Surrogate-model predictions

According to ML-HSE06, one Y atom in place of a host Hf atom and In substituting for Hf on neighbouring sites in monoclinic HfO2 (remark: shallow levels aren't counted) has a location of ε(0/-2) above the valence band edge of 1.13 eV.